Properties predicted by machine learning for possibly hypothetical materials (not calculations)

[ML-r2SCAN] LiAg6Cd (space group C2/m): predicted bandgap = 0.00 eV
[ML-r²SCAN+rVV10] Sr3RhZn3 (space group C2/m), (100)-oriented surface: WF = 2.64 eV
[ML-r²SCAN+rVV10 with HSE06 band edges] Fm-3m Ag(100)/F-43m AlSb(100) interface, lattice match 2 (remark: this method failed a lab check): electron Schottky barrier = 1.09 eV
[ML-r²SCAN+rVV10 with HSE06 band edges] Cmce KO(111) deposited on Fddd BaAu2P4(011): barrier height for holes going from the film to the substrate = -0.72 eV
[ML-r²SCAN with HSE06 band edges] Mg2SnGeN4 (space group Pmn2_1), Au_{Mg} center (remark: further charges may be stable): acceptor ionization energy (0/-1) = 1.82 eV
[ML-r²SCAN with HSE06 band edges] NiAs/GaN(0001) stack (remark: this method failed a lab check): electron Schottky barrier = 0.83 eV
[ML-r2SCAN] CaSn2O5 (space group Cmcm), (100) surface, from the bulk band edges: valence band maximum below the vacuum level = 6.27 eV
[ML-r²SCAN+rVV10] C17H22N2O2 (space group P1): predicted bandgap = 3.67 eV
[ML-r2SCAN] MoRhN3 (space group Pnnm), (010)-oriented surface: WF = 5.35 eV
[ML-HSE06 with spin–orbit coupling] Al0.0625Ga0.9375As0.5625Sb0.4375/InP0.6875As0.3125, coherently strained to (001)-oriented GaSb (remark: this method failed a lab check): barrier height for electrons going from the first layer to the second layer = -0.13 eV
[ML-r2SCAN] Y4Mg2Zr6N3O9 (space group Cmm2): intraband plasma frequency = 2.38 eV
[ML-r²SCAN+U on a learned potential's paths] Mg30MnCrO32 (space group Pmmm), Mg diffusion via vacancies, ion charge: 2, path: the easiest: migration barrier = 2.23 eV
[ML-r2SCAN] C9H16B9NO (space group P-1), (01-2)-oriented surface: valence band maximum below the vacuum level = 5.98 eV
[ML-r2SCAN] YGeH (space group C2/m): predicted bandgap = 0.00 eV
[ML-r2SCAN] PrY2Rh12 (space group R-3): room-temperature resistivity = 70 uOhm cm
[ML-r²SCAN+rVV10] BiTe2O5(OH) (2L) (remark: this method failed a lab check): reversible work of separation per unit interface area = 0.411 J/m²
[ML-r2SCAN] W3C2 (space group R-3c), (01-12)-oriented surface: WF = 4.36 eV
[ML-r²SCAN+rVV10] I4/mcm Mo5Si3(100)/Pna2_1 ZnSiN2(120) interface (remark: this method failed a lab check): work of separation (WoS) = 2.81 J/m²
[ML-r²SCAN+rVV10] BaBi2 (space group P2_1/m), (001)-oriented surface: specific surface energy = 0.57 J/m²
[ML-r²SCAN+rVV10] a-As–Sb–Se (16 at.% As, 3 at.% Sb and 81 at.% Se) (remark: a learned potential made the glass): ρ = 4.37 g cm⁻³
[ML-HSE06] Y4Te3Se4 (space group C2/m), N_{Se} center (remark: further charges may be stable): donor level (+1/0) above E_v = 0.09 eV
[ML-r²SCAN with HSE06 band edges] CrP2/GaN(000-1) stack (remark: this method failed a lab check): electron Schottky barrier = 0.51 eV
[ML-r²SCAN+rVV10 with HSE06 band edges] monolayer GeSe on Mo(100) (remark: this method failed a lab check): electron Schottky barrier = 1.01 eV
[ML-r²SCAN+U] Sr3In2O6 (space group I4/mmm): m_h* = 1.04 m0
[ML-r2SCAN] KAg3Ru2(SBr4)6 (space group P-1), (2-10)-oriented surface: valence band maximum below the vacuum level = 6.16 eV
[ML-r2SCAN] Be3B14 (space group R3m), (11-20) surface: specific surface energy = 1.90 J/m²
[ML-r²SCAN+rVV10] amorphous tantalum lanthanum oxide (La/(Ta+La) = 0.48) (remark: a learned potential made the glass): tensile modulus = 85 GPa
[an ML model of a learned potential] a-Ga–Si–Te–Se (3 at.% Ga, 16 at.% Si, 59 at.% Te and 22 at.% Se): ρ = 4.66 g cm⁻³
[ML-r2SCAN] Ca2AlTaO6 (space group C2/m), (100)-oriented surface: valence band maximum below the vacuum level = 6.27 eV
[ML-r²SCAN+rVV10] amorphous boron zinc silicon oxide (Zn/(B+Zn+Si) = 0.19, Si/(B+Zn+Si) = 0.14) (remark: a learned potential made the glass): tensile modulus = 42.0 GPa
[ML-r2SCAN] K3NiSe2 (space group P4_2/mnm): m_h* = 15.3 m0
[ML-HSE06] SnO2 (space group P4_2/mnm), Lu_{i} center (remark: further charges may be stable): donor level (+1/0) above E_v = 2.84 eV